Machine-learning estimates for real and hypothetical materials.

rhombohedral Li5BrCl4 (R-3m) | ML-r2SCAN meta-GGA | incompressibility: 33 GPa